Machine-learning estimates, not calculations

estimated r²SCAN+rVV10 predicts that Ca (110) (Fm-3m) deposited on YbSi2 (11-21) (P6/mmm) has a separation work of 2.23 J/m².
estimated r²SCAN+rVV10 gives Nb2Se3 (10-1) (P21/m) deposited on IrSi (101) (Pnma) a separation work of 0.82 J/m².
estimated r²SCAN+rVV10 gives PbSe (111) (Fm-3m) deposited on MgGeO3 (11-1) (C2/c) a separation work of 0.96 J/m².
estimated r²SCAN+rVV10 predicts that GaP (110) (F-43m) deposited on ZnAl2O4 (110) (Fd-3m) has a separation work of 1.24 J/m².
estimated r²SCAN+rVV10 gives HfIr3 (111) (Pm-3m) deposited on ThNi2 (10-10) (P6/mmm) a separation work of 4.26 J/m².
estimated r²SCAN+rVV10 gives Pb (100) (Fm-3m) deposited on Nb5Ge3 (211) (I4/mcm) a separation work of 1.91 J/m².
estimated r²SCAN+rVV10 gives Pnma IrGe(011) on Fm-3m TiN(100) a separation work of 1.63 J/m².
estimated r²SCAN+rVV10 gives Cu3Sn (001) (Pmmn) deposited on PdGe (101) (Pnma) a separation work of 1.88 J/m².